Predictions of a model fitted to DFT for known or invented materials.

CuPd(110) on a barium oxide (001) (rock salt structure) substrate; ML-r²SCAN+rVV10 with HSE06 band edges; electron barrier: 1.80 eV
chromium(110) on a potassium chloride (001) (rock salt structure) substrate; ML-r²SCAN+rVV10 with HSE06 band edges; electron barrier: 1.82 eV
calcium(111) on a calcium oxide (001) (rock salt structure) substrate; ML-r²SCAN+rVV10 with HSE06 band edges; electron barrier: 1.25 eV
iron(110) on a ZrO2-terminated barium zirconate (001) (cubic perovskite structure) substrate; ML-r²SCAN+rVV10 with HSE06 band edges; electron barrier: 1.34 eV
sodium(110) on a sodium chloride (001) (rock salt structure) substrate; ML-r²SCAN+rVV10 with HSE06 band edges; electron barrier: 1.28 eV
thallium(0001) on a ZrO2-terminated barium zirconate (001) (cubic perovskite structure) substrate; ML-r²SCAN+rVV10 with HSE06 band edges; electron barrier: 1.48 eV
Pt<sub>3</sub>Sn(111) on a barium fluoride (110) (fluorite structure) substrate; ML-r²SCAN+rVV10 with HSE06 band edges; electron barrier: 4.34 eV
rhodium(111) on a silicon carbide (11−20) (4H structure) substrate; ML-r²SCAN+rVV10 with HSE06 band edges; electron barrier: 1.76 eV
lead(001) on a zinc fluoride (110) (rutile structure) substrate; ML-r²SCAN+rVV10 with HSE06 band edges; electron barrier: 0.67 eV
Cd(0001) on HfSiO4(100) (zircon structure); ML-r²SCAN+rVV10 with HSE06 band edges; electron barrier: 2.04 eV
silver(001) on a strontium stannate (001) (orthorhombic perovskite structure) substrate; ML-r²SCAN+rVV10 with HSE06 band edges; electron barrier: 0.44 eV
tin(100) on a lithium chloride (110) (rock salt structure) substrate; ML-r²SCAN+rVV10 with HSE06 band edges; electron barrier: 4.08 eV
iron(110) on a scandium disilicate (110) (thortveitite structure) substrate; ML-r²SCAN+rVV10 with HSE06 band edges; electron barrier: 1.82 eV
palladium(111) on a calcium tungstate (112) (scheelite structure) substrate; ML-r²SCAN+rVV10 with HSE06 band edges; electron barrier: 2.00 eV
chromium(110) on a lanthanum oxyorthosilicate (100) (X1 oxyorthosilicate structure) substrate; ML-r²SCAN+rVV10 with HSE06 band edges; electron barrier: 2.02 eV
thallium(0001) on a tungsten trioxide (−101) (monoclinic tungsten trioxide structure) substrate; ML-r²SCAN+rVV10 with HSE06 band edges; electron barrier: 0.07 eV
Mg(0001) on La-ended La2SiO5(010) (X1 oxyorthosilicate structure); ML-r²SCAN+rVV10 with HSE06 band edges; electron barrier: 1.48 eV
ruthenium(0001) on an YLF(101) (scheelite structure) substrate; ML-r²SCAN+rVV10 with HSE06 band edges; electron barrier: 4.27 eV
titanium aluminide (101) on an YLF(101) (scheelite structure) substrate; ML-r²SCAN+rVV10 with HSE06 band edges; electron barrier: 3.34 eV
cobalt(0001) on a lanthanum scandate (001) (orthorhombic perovskite structure) substrate; ML-r²SCAN+rVV10 with HSE06 band edges; electron barrier: 2.25 eV
NiAl(110) on KCl(110) (rock salt structure); ML-r²SCAN+rVV10 with HSE06 band edges; electron barrier: 3.09 eV
antimony(0001) on a magnesium orthosilicate (100) (olivine structure) substrate; ML-r²SCAN+rVV10 with HSE06 band edges; electron barrier: 4.32 eV
molybdenum(110) on a tantalum pentoxide (100) (B-type pentoxide structure) substrate; ML-r²SCAN+rVV10 with HSE06 band edges; electron barrier: 1.03 eV
Pd(001) on HfSiO4(101) (zircon structure); ML-r²SCAN+rVV10 with HSE06 band edges; electron barrier: 4.31 eV
Al(111) on Si2N2O(110) (sinoite structure); ML-r²SCAN+rVV10 with HSE06 band edges; electron barrier: 3.76 eV
osmium(0001) on a potassium tantalate (110) (cubic perovskite structure) substrate; ML-r²SCAN+rVV10 with HSE06 band edges; electron barrier: 0.00 eV
calcium(001) on a calcium zirconate (001) (orthorhombic perovskite structure) substrate; ML-r²SCAN+rVV10 with HSE06 band edges; electron barrier: 0.68 eV
Cu(001) on MgGa2O4(001) (spinel structure); ML-r²SCAN+rVV10 with HSE06 band edges; electron barrier: 1.44 eV
Ru(0001) on La2SiO5(100) (X1 oxyorthosilicate structure); ML-r²SCAN+rVV10 with HSE06 band edges; electron barrier: 2.78 eV
ruthenium aluminide (110) on a barium fluoride (110) (fluorite structure) substrate; ML-r²SCAN+rVV10 with HSE06 band edges; electron barrier: 3.31 eV
tungsten(110) on a zinc oxide (10−10) (wurtzite structure) substrate; ML-r²SCAN+rVV10 with HSE06 band edges; electron barrier: -0.18 eV
thallium(0001) on a magnesium fluoride (110) (rutile structure) substrate; ML-r²SCAN+rVV10 with HSE06 band edges; electron barrier: 2.09 eV